Rough figures, taken from calculations and perturbed at random.

With approximate r²SCAN+rVV10 with HSE06 band edges, the valence band offset Ev(LiCl) − Ev(CdTe) for cubic CdTe(110) covered by cubic LiCl(100) is -2.80 eV.
We report the approximate r²SCAN+rVV10 with HSE06 band edges valence band offset Ev(Co₃O₄) − Ev(ScAl₃N₄) for monoclinic ScAl₃N₄(010) [wurtzite (11-20)] covered by spinel Co₃O₄(111) as 0.55 eV.
Result for tetragonal CuGaSe₂(110) covered by orthorhombic YF₃(010), approximate r²SCAN+rVV10 with HSE06 band edges level, valence band offset Ev(YF₃) − Ev(CuGaSe₂): about -5.67 eV.
In approximate r²SCAN+rVV10 with HSE06 band edges, the valence band offset Ev(Cu₂SnS₃) − Ev(KHgF₃) associated with cubic KHgF₃(110) covered by monoclinic Cu₂SnS₃(010) is about 0.9 eV.
We report the approximate r²SCAN+rVV10 with HSE06 band edges valence band offset Ev(Si) − Ev(CuAlTe₂) for chalcopyrite CuAlTe₂(001) covered by cubic Si(100) as about 0.4 eV.
System: antifluorite Mg₂Si(110) covered by tetragonal ZnSiAs₂(110); functional: approximate r²SCAN+rVV10 with HSE06 band edges; valence band offset Ev(ZnSiAs₂) − Ev(Mg₂Si): -0.01 eV.
The value we adopt for the approximate r²SCAN+rVV10 with HSE06 band edges valence band offset Ev(Ca₃VN₃) − Ev(Ho₂O₃) of Cmcm Ca3VN3(100) on Ia-3 Ho2O3(100) (remark: 4f levels left out) is about 2.93 eV.
According to approximate r²SCAN+rVV10 with HSE06 band edges, the valence band offset Ev(AlGaN₂) − Ev(GeS) for orthorhombic GeS(100) covered by orthorhombic AlGaN₂(010) [wurtzite (10-10)] equals about -1.52 eV.
With exchange and correlation described by approximate r²SCAN+rVV10 with HSE06 band edges, the valence band offset Ev(CdGeAs₂) − Ev(Si₃N₄) for hexagonal Si₃N₄(112̄0) covered by tetragonal CdGeAs₂(101) is about 0.39 eV.
The approximate r²SCAN+rVV10 with HSE06 band edges prediction for the valence band offset Ev(CuBS₂) − Ev(Al₂O₃) of rhombohedral Al₂O₃(011̄2) covered by chalcopyrite CuBS₂(101) is 3.31 eV.
At the approximate r²SCAN+rVV10 with HSE06 band edges level, the valence band offset Ev(Ta₂O₅) − Ev(AlF₃) for C2/c Ta2O5(100) on R-3c AlF3(0001) is 3.93 eV.
